Approximate values from a learned model:

When a palladium(111) coating on TiO2-terminated strontium titanate (001) (cubic perovskite type) is calculated with ML-r²SCAN+rVV10 with HSE06 band edges, the n-type barrier height is 0.79 eV.